Ba2(AsO4)I (P21/c) by ML-r2SCAN -> highest polar LO phonon frequency 874 cm⁻¹
Fe₂NaP₂ (I4/mmm) by ML-r2SCAN -> ε″(633 nm) 14.7
SnSc₄Te₃ (I4/mmm) by ML-r2SCAN -> reflectivity at 633 nm 38.9 %
Cu₂Bi₂BaO₄Te₂ (I4/mmm) by ML-r²SCAN+rVV10 -> ε2 at 5 eV excluding the intraband (Drude) term 6.60